Approximate values: calculated results with some random noise added.

For the Si0.5Ge0.5/Si(111) heterojunction with As on an interfacial Ge or Si site (1.95×10¹⁴ cm⁻²) (remark: the alloy is an ordered stand-in), approximate DFT-r2SCAN gives the solute segregation energy ΔE_seg referenced to a bulk-like site in Si as about 0.1 eV.
Note on the Si0.75Ge0.25/Si(110) heterojunction with Bi on an interfacial Ge or Si site (0.6×10¹⁴ cm⁻²) (remark: the alloy is an ordered stand-in): impurity segregation energy (interface minus bulk Si0.75Ge0.25) with approximate DFT-r2SCAN is 0.0 eV.
The approximate DFT-r2SCAN number for the impurity segregation energy (interface minus bulk In0.5Ga0.5As) of Cd substituting for Al, Ga or In at the In0.5Al0.5As/In0.5Ga0.5As(001) interface (1.44×10¹⁴ cm⁻²) is 0.0 eV.
Density functional theory with approximate DFT-HSE06 puts the solute segregation energy ΔE_seg referenced to a bulk-like site in Ge for the Ge/Si(001) heterojunction with F incorporated interstitially at the interface (1.69×10¹⁴ cm⁻²) at about -0.10 eV.
For P incorporated on Ge or Si sites at the boundary between the Ge layer and the underlying Si(001) (1.69×10¹⁴ cm⁻²), approximate DFT-HSE06 gives the solute segregation energy ΔE_seg referenced to a bulk-like site in Si as about 0.03 eV.
For lead replacing germanium or silicon at the interface of Si0.5Ge0.5 grown on (001)-oriented germanium (1.55×10¹⁴ cm⁻²) (remark: the alloy is an ordered stand-in), the solute segregation energy ΔE_seg referenced to a bulk-like site in Ge at the approximate DFT-r2SCAN level of theory is about 0.03 eV.
The approximate DFT-r2SCAN value of the impurity segregation energy (interface minus bulk AlAs) for Be_Al or Be_Ga at the AlAs/GaAs(001) interface (0.78×10¹⁴ cm⁻²) is about -0.18 eV.
Checked the approximate DFT-r2SCAN impurity segregation energy (interface minus bulk In0.25Ga0.75As) for the In0.25Ga0.75As/GaAs(001) heterostructure with an interfacial As atom replaced by Sb (0.78×10¹⁴ cm⁻²) and got -0.09 eV.
Approximate DFT-HSE06 puts the solute segregation energy ΔE_seg referenced to a bulk-like site in Si for Be in place of Ge or Si at the interface of Si0.75Ge0.25 on Si(110) (1.19×10¹⁴ per cm²) (remark: the alloy is an ordered stand-in) at -0.32 eV.
With the approximate DFT-HSE06 functional, the impurity segregation energy (interface minus bulk Si0.5Ge0.5) for the Si0.5Ge0.5/Si(111) heterojunction with Ga on an interfacial Ge or Si site (1.95×10¹⁴ cm⁻²) (remark: the alloy is an ordered stand-in) works out to 0.06 eV.
